# Output of a DFT surrogate for known or invented materials (not simulated directly)

Calculations on Ag2CaPtRh (P4/nmm, #129) with ML-r²SCAN yield a plasma energy of 4.18 eV.
With ML-r²SCAN, we obtain for a V_{O}^× center in BiLuO4 (C2/c, #15) (under oxygen-rich conditions) an energy of formation of 1.08 eV.